# Properties predicted by machine learning for real and hypothetical materials (not calculations)

ML-RPBE run on intermetallic Ta2RuOs (210) (space group No. 225) finished: Ead of C using RPBE = 1.27 eV
an ML model of the study of adsorption in HSE06+D4 (starting from r2SCAN's structures) run on Ca3LaO4 (calcium lanthanum oxide) (space group No. 12), (001) slab finished: HSE06+D4 adsorption energy of oxygen = -1.19 eV
ML-r2SCAN run on intermetallic Y3Sn (110) (space group No. 221) finished: r2SCAN Ead(CO) = -3.05 eV
an ML model of the study of adsorption in HSE06 (starting from r2SCAN's structures) run on Be2GeO4 (21-34) (space group No. 148) finished: adsorption energy E_ads of NH3 calculated with the HSE06 hybrid functional = -1.62 eV
ML-RPBE run on intermetallic Sc2CuGa3 (103) (space group No. 25) finished: RPBE-calculated adsorption energy E_ads for CH3 = 0.50 eV
an ML model of the study of adsorption in HSE06 (starting from r2SCAN's structures) run on TiP (titanium(III) phosphide) (space group No. 194), (10-10) slab finished: adsorption energy E_ads of CO calculated with the HSE06 hybrid functional = -0.94 eV
ML-RPBE run on Zr8ScGa2N5 (zirconium scandium gallium nitride) (space group No. 63), (010) slab finished: Ead of H using RPBE = -0.68 eV
ML-RPBE run on HfOB2 (001) (space group No. 38) finished: RPBE-calculated adsorption energy E_ads for OH = -0.81 eV
ML-RPBE run on MnAs (space group C2/m), (001) surface finished: Ead of H using RPBE = -0.02 eV
ML-RPBE run on Y2Ta2Te (yttrium tantalum telluride) (space group No. 194), (0001) slab finished: Ead of H using RPBE = -0.83 eV
ML-r2SCAN run on Hf2SiC (space group P63/mmc), (10-10) surface finished: meta-GGA (r2SCAN) adsorption energy for *H = -0.49 eV
ML-r2SCAN run on intermetallic NbNi5 (110) (space group No. 10) finished: r2SCAN Ead(NH3) = -1.23 eV